Crystal & Symmetry & Method & Remark & Result \\
\hline
cubic V$_3$Sn (111)/monoclinic MoO$_2$ (10$\bar{1}$) & - & ML-r²SCAN+rVV10 & this method failed a lab check & work of separation 4.0 J/m^2 \\
RbZr$_2$I$_5$ & P$\bar{1}$, no. 2 & ML-hybrid DFT (HSE06) & - & estimated E$_{gap}$ 0.8 eV \\
BaSr5Zn4 & P4/mmm & ML-DFT (r2SCAN) & - & K$_0$ 21 GPa \\
CdGeP$_2$ & I$\bar{4}$2d, no. 122 & ML-r²SCANh & without LO-TO splitting & maximum zone-center phonon frequency (no LO-TO splitting) 390 cm⁻¹ \\